A fitted model's guesses for known or invented materials:

Sr2RhSi3 (space group #148) / ML-r²SCAN / transverse sound speed: 3.0 km/s
Zr4NbAl3Zn2Ga2 (space group #65) / ML-r²SCAN / transverse sound speed: 3.5 km/s